Predictions of a model fitted to DFT for real and hypothetical materials.

[ML-DFT (r2SCAN)] Ti5ScC6 (C2/m): ε2^inter(2 eV) = 15.3
[ML-DFT (r2SCAN)] AlNi6La2Si (C2/m): ε2^inter(2 eV) = 19.0
[ML-DFT (r2SCAN)] Dy4InN3 (P63/mmc): ε2^inter(2 eV) = 7.1
[ML-DFT (r2SCAN)] Au5Bi10Ni3 (I4_122): ε2^inter(2 eV) = 24.6
[ML-DFT (r2SCAN)] In6Ir4Sr (I-42m): ε2^inter(2 eV) = 12.2
[ML-DFT (r2SCAN)] Ti2NGa2 (C2/m): ε2^inter(2 eV) = 21.8
[ML-DFT (r2SCAN)] La2Mn2C3 (C2/m): ε2^inter(2 eV) = 16.5
[ML-DFT (r2SCAN)] La2RuIrGe4 (Amm2): ε2^inter(2 eV) = 13.7